{"compound": "Ca5Be12GaSb12", "space_group": "P-31m", "system": "(10-13) surface", "method": "ML-DFT-r2SCAN", "surface formation energy [J/m^2]": 0.50}